Rough figures, taken from calculations and perturbed at random

{"compound": "monoclinic HfO2", "space_group": "P21/c", "system": "nearest-neighbor pair of interstitial Cu and Sn at a Hf site", "method": "approximate HSE06", "energy gain upon Sn_Hf(0) + Cu_i(+3) → Sn_Hf–Cu_i(+3) [eV]": 0.48}